A fitted model's guesses for materials that may not exist:

MgCdHg8Te10 [C2] / ML-HSE06 / electronic permittivity: 10.5
BaY2PdO5 [P4/mbm] / ML-r²SCAN / electronic permittivity by r2SCAN: 5.06
Ga2MoAs2Pb2O13 [P-1] / ML-HSE06 / electronic permittivity: 4.11
Bi2ZnAlO6 [R3] / ML-HSE06, on the structure from r2SCAN+U / electronic permittivity: 6.09